ML estimates for real and hypothetical materials:

ML-r²SCAN gives Lu2Mg2Zr9C4N3 (P4/mmm) an elastic constant (C12) of 70 GPa.